ML estimates for known or invented materials (not first-principles results)

When amorphous Zr$_{63}$C$_{13}$H$_{24}$ (ρ = 2.097 g/cm³) is calculated with ML-r2SCAN meta-GGA (remark: a learned potential made the glass), the static dielectric constant is 16.6. When orthorhombic GaIn$_{2}$N$_{3}$ (Cmc2$_{1}$, No. 36) is calculated with ML-r2SCAN meta-GGA, the mean lattice thermal conductivity with one isotope of each element at 300 K by the Boltzmann equation in r2SCAN is 61 W/(m K). When tetragonal Ga$_{2}$La$_{3}$ (P4/mbm, No. 127) is calculated with ML-r2SCAN meta-GGA, the estimated band gap is 0.00 eV. When rhombohedral Cl$_{12}$CrHf$_{6}$ (R-3, No. 148) is calculated with ML-HSE06 hybrid DFT, the estimated band gap is 1.55 eV. We ran ML-r2SCAN meta-GGA on a (201)-oriented surface of tetragonal O$_{6}$TaTi$_{2}$ (P4$_{2}$/mnm, No. 136) and found that its surface energy is 1.00 J/m². When P63mc MgTe(10-10) on P-6m2 GaSe(0001) is calculated with ML-r²SCAN+rVV10 (remark: this method failed a lab check), the work of separation is 0.18 J/m². When the Ba$_{0.5}$Sr$_{0.5}$Hf$_{0.25}$Sn$_{0.75}$O$_{3}$/BaZr$_{0.75}$Sn$_{0.25}$O$_{3}$ heterojunction (substrate: BaZrO$_{3}$(001)) is calculated with an ML model of a dielectric-dependent hybrid+SOC (remark: this method failed a lab check), the electron barrier from the first layer into the second is 1.22 eV. When monoclinic Cs$_{4}$FeO$_{6}$Ru (P2/c, No. 13) (absolute temperature 300 K) is calculated with ML-r²SCAN+U, the isotopically pure lattice thermal conductivity is 0.89 W/(m K). When tetragonal AuRhScZr (P4mm, No. 99) is calculated with ML-r2SCAN meta-GGA, the bulk modulus is 138 GPa. When SrNi in contact with a-SiO$_{2}$ is calculated with ML-r2SCAN meta-GGA (remark: a learned potential made the glass; this method failed a lab check), the effective work function is 2.90 eV. When orthorhombic Co$_{4}$FeIr (Pmmm, No. 47) is calculated with ML-r²SCAN, quasi-harmonic to first order, the mean linear thermal expansion at 300 K by r2SCAN is 9.4 10⁻⁶/K. When the MgZnO (Mg fraction 0.25)/CdZnO (Cd fraction 0.1875) heterojunction (substrate: Al$_{0.1875}$Ga$_{0.8125}$N(0001)) is calculated with ML-HSE06+SOC (remark: this method failed a lab check), the electron barrier from the first layer into the second is -0.80 eV. We ran ML-r2SCAN meta-GGA on a (11-20)-oriented surface of hexagonal B$_{6}$Co$_{8}$Dy$_{6}$Ni$_{27}$Si$_{4}$ (P6/mmm, No. 191) and found that its work function is 4.09 eV. We ran ML-r2SCAN meta-GGA on a (001)-oriented surface of orthorhombic Cs$_{2}$F$_{11}$Hg$_{2}$Te$_{2}$Tl (Pnma, No. 62) and found that its ionization energy is 6.24 eV. We ran ML-r²SCAN+rVV10 on a (131)-oriented surface of monoclinic CaO$_{4}$Rb$_{2}$Zn$_{2}$ (C2/m, No. 12) and found that its ionization energy is 3.62 eV. When a bcc radium(111) contact to orthorhombic dicesium trisulfide (010) is calculated with ML-r²SCAN+rVV10 with HSE06 band edges (remark: this method failed a lab check), the electron barrier is 0.39 eV. We ran ML-r²SCAN with HSE06 band edges on a S dopant on a P site in monoclinic As$_{3}$Be$_{2}$PSi$_{2}$ (C2, No. 5) (remark: further charges may be stable) and found that its transition level above valence band (+1/0) is 1.49 eV. We ran ML-r²SCAN with HSE06's shift on amorphous Si60Al34Mg6 oxide (remark: a learned potential made the glass; this method failed a lab check) and found that its estimated Tauc gap is 6.44 eV. When amorphous Ge$_{51}$Sb$_{22}$S$_{27}$ is calculated with ML-r²SCAN+rVV10 (remark: a learned potential made the glass), the density is 4.75 g/cm³. We ran ML-r2SCAN meta-GGA on Mg-doped Al at 900 K and found that its free energy of segregation to grain boundaries is -0.31 eV. When the sodium antimonate/Y$_{0.5}$Bi$_{0.5}$Al$_{0.25}$Sc$_{0.75}$O$_{3}$ heterojunction (substrate: NdGaO$_{3}$(001)) is calculated with an ML model of a dielectric-dependent hybrid+SOC (remark: this method failed a lab check), the electron barrier from the first layer into the second is 2.35 eV. When tetragonal C$_{15}$H$_{17}$N$_{3}$OS (I4/mmm, No. 139) is calculated with ML-r²SCAN+rVV10, the electron effective mass is 4.8 electron masses. We ran ML-r²SCAN+rVV10 on cubic hafnium nitride (100) covered by tetragonal titanium diantimonide (101) (remark: this method failed a lab check) and found that its work of separation is 1.74 J/m². When Sr3Cu2O4 (R-3m) is calculated with ML-r²SCAN+rVV10, the formation energy is -2.20 eV per atom.